Output of a DFT surrogate

| crystal | functional | remark | result |
|---|---|---|---|
| Al0.875Ga0.125N/In0.0625Al0.9375N on Al0.1875Ga0.8125N(0001) | ML-HSE06 + SOC | this method failed a lab check | VBO (Al₀.₈₇₅Ga₀.₁₂₅N − In₀.₀₆₂₅Al₀.₉₃₇₅N) 0.1 eV |
| In0.25Ga0.75As0.25P0.75/In0.1875Al0.3125Ga0.5P on GaAs(001) | ML-HSE06 + SOC | this method failed a lab check | VBO (In₀.₂₅Ga₀.₇₅As₀.₂₅P₀.₇₅ − In₀.₁₈₇₅Al₀.₃₁₂₅Ga₀.₅P) 0.2 eV |
| In₀.₁₂₅Ga₀.₈₇₅As₀.₈₁₂₅Sb₀.₁₈₇₅–AlP heterointerface, (001) orientation, at the in-plane lattice constant of GaAs₀.₅₆₂₅P₀.₄₃₇₅ | ML-HSE06 + SOC | this method failed a lab check | VBO (In₀.₁₂₅Ga₀.₈₇₅As₀.₈₁₂₅Sb₀.₁₈₇₅ − AlP) 1.5 eV |
| In₀.₅₆₂₅Al₀.₄₃₇₅As₀.₈₇₅P₀.₁₂₅–Ga₀.₆₂₅In₀.₃₇₅As heterointerface, (001) orientation, at the in-plane lattice constant of InP | ML-HSE06 + SOC | this method failed a lab check | VBO (In₀.₅₆₂₅Al₀.₄₃₇₅As₀.₈₇₅P₀.₁₂₅ − In₀.₃₇₅Ga₀.₆₂₅As) -0.3 eV |
| Al₀.₈₁₂₅In₀.₁₈₇₅Sb–Ga₀.₈₇₅In₀.₁₂₅Sb heterointerface, (001) orientation, at the in-plane lattice constant of GaSb | ML-HSE06 + SOC | this method failed a lab check | VBO (In₀.₁₈₇₅Al₀.₈₁₂₅Sb − In₀.₁₂₅Ga₀.₈₇₅Sb) -0.3 eV |
| Al₀.₄₃₇₅In₀.₅₆₂₅As–Hg₀.₃₁₂₅Cd₀.₀₆₂₅Mg₀.₆₂₅S heterointerface, (110) orientation, at the in-plane lattice constant of In₀.₃₁₂₅Ga₀.₆₈₇₅As | ML-HSE06 + SOC | this method failed a lab check | VBO (In₀.₅₆₂₅Al₀.₄₃₇₅As − Hg₀.₃₁₂₅Cd₀.₀₆₂₅Mg₀.₆₂₅S) 1.5 eV |
| Cd₀.₄₃₇₅Zn₀.₅₆₂₅Se–In₀.₉₃₇₅Al₀.₀₆₂₅As₀.₃₁₂₅P₀.₆₈₇₅ heterointerface, (110) orientation, at the in-plane lattice constant of InP | ML-HSE06 + SOC | this method failed a lab check | VBO (Zn₀.₅₆₂₅Cd₀.₄₃₇₅Se − In₀.₉₃₇₅Al₀.₀₆₂₅As₀.₃₁₂₅P₀.₆₈₇₅) -0.6 eV |
| Al₀.₁₂₅Ga₀.₈₇₅As₀.₂₅P₀.₇₅–Al₀.₃₁₂₅In₀.₆₈₇₅P heterointerface, (110) orientation, at the in-plane lattice constant of GaAs | ML-HSE06 + SOC | this method failed a lab check | VBO (Al₀.₁₂₅Ga₀.₈₇₅As₀.₂₅P₀.₇₅ − In₀.₆₈₇₅Al₀.₃₁₂₅P) 0.2 eV |